These calculated values have been blurred a little, so none is exact

Task: estimate the approximate HSE result for a vacancy of Al next to a vacancy of O in θ-Al2O3 in C2/m (remark: v_Al(-3) may not be converged).
Answer: binding energy (positive if they attract) (Fermi level at mid-gap) 4.68 eV

Q: What does approximate HSE give for Al-site Hf complexed with Al-site Mg in wurtzite aluminum nitride?
A: The binding energy (positive if they attract) (Fermi level at the conduction band's bottom) is -0.07 eV.

Q: What does approximate HSE give for Ga-site Be complexed with Ga-site Ca in hexagonal gallium nitride?
A: The binding energy (positive if they attract) (Be_Ga(0) + Ca_Ga(0) → Be_Ga–Ca_Ga(0)) is 0.99 eV.

Q: What does approximate HSE give for Si-site Be complexed with Si-site Sc in 4H-silicon carbide in P6<sub>3</sub>mc, hexagonal (remark: Be_Si–Sc_Si can rearrange into a lower defect)?
A: The binding energy (positive if they attract) (Be_Si(0) + Sc_Si(0) → Be_Si–Sc_Si(0)) is 0.54 eV.

Task: estimate the approximate HSE result for Hf-site Sc complexed with Hf-site Zr in ferroelectric orthorhombic hafnium oxide.
Answer: binding energy (positive if they attract) (Sc_Hf(0) + Zr_Hf(0) → Sc_Hf–Zr_Hf(0)) -0.24 eV

Task: estimate the approximate HSE result for Zr-site Al complexed with Hf-site Ta in ordered Hf<sub>0.5</sub>Zr<sub>0.5</sub>O<sub>2</sub> in Pc, monoclinic (ordered mixed crystal).
Answer: binding energy (positive if they attract) (Al_Zr(-1) + Ta_Hf(+1) → Al_Zr–Ta_Hf(0)) 0.45 eV

Task: estimate the approximate HSE result for Ga-site Sn complexed with Ga-site Zn in β-gallium oxide.
Answer: binding energy (positive if they attract) (Sn_Ga(+1) + Zn_Ga(-1) → Sn_Ga–Zn_Ga(0)) 0.98 eV

Task: estimate the approximate HSE result for O-site C complexed with O-site N in alpha-quartz silica (remark: C_O–N_O(-3) may not be converged).
Answer: binding energy (positive if they attract) (C_O(-2) + N_O(-1) → C_O–N_O(-3)) -1.28 eV

Task: estimate the approximate HSE result for As on a lattice site complexed with Te on a lattice site in diamond cubic silicon.
Answer: binding energy (positive if they attract) (Fermi level at the valence band's top) -0.99 eV

Q: What does approximate HSE give for In on Ga's site next to Te on As's site in zinc-blende GaAs in F-43m?
A: The binding energy (positive if they attract) (In_Ga(0) + Te_As(+1) → In_Ga–Te_As(+1)) is -0.15 eV.